crystal  space group  method  imaginary part of the interband dielectric function at 1 eV
Mg₃Ag₄Al₂  C2/m, no. 12  ML-r2SCAN  33.9
La₁₂Ru₂Pt₅  C2/m, no. 12  ML-r2SCAN  33.3
Mn3Rh5  Amm2  ML-r2SCAN  60
Sr4CaMg16Ni3  C2/m  ML-r2SCAN  31.8
Al₃TlCu₃NiRh  P-6m2, no. 187  ML-r2SCAN  34.5
Sr₃B₄Sn₄  Immm, no. 71  ML-r2SCAN  15.2
Sr₂ZnBr₄Sn₃  P-4m2, no. 115  ML-r2SCAN  5.39
ZrCu4Si2  P42/mnm  ML-r2SCAN  34.6